Estimates only: a machine-learned model predicted what each named method would give, and no value below is a calculation or measurement. Some random noise has been added.

Result for an extra Pt atom between lattice sites placed at the TaGe2 (CrSi2 type)-on-Si(100) interface (remark: an idealized interface), ML-estimated DFT (r2SCAN) level, bulk-to-interface segregation energy: -2.08 eV.
For the solute segregation energy (energy with the dopant at its preferred interface site less that with it in the semiconductor) for Si at a site normally held by Ge at an interface site in the La/Ge(111) stack (remark: an idealized interface), the ML-estimated DFT (r2SCAN) value is 0.07 eV.
[ML-estimated DFT (r2SCAN)] The segregation energy (negative when the best interface site is more stable than a site inside the semiconductor) for an interstitial Ti atom at an interface site in the Na (bcc)/Si(100) stack (remark: an idealized interface) is -1.6 eV.
Result for Bi on the Ge sublattice at the plane of contact between Ir2Si and Ge(100) (remark: an idealized interface), ML-estimated DFT (r2SCAN) level, interfacial dopant segregation energy: -1.4 eV.
Our ML-estimated DFT (r2SCAN) estimate of the segregation energy (minimum dopant energy over interface sites minus its energy within the semiconductor) for interstitial Ag sitting between the Hf5Ge3 (Mn5Si3 type) film and the Si(100) surface (remark: an idealized interface) is -2.1 eV.
